Estimates, from a fitted model

ML-estimated energy gap [electron volts]
Ba2TmSbO6: 4.32
CsPrCdS3: 3.08
Eu0.96Ba0.04S: 1.73
Fe(NCO)2: 3.38
Fe1.2Ni4.8O13: 0.76
RbDyTe2: 2.29
Cd0.95Hg0.05Al2Te4: 2.23
LiMn2BO5: 1.59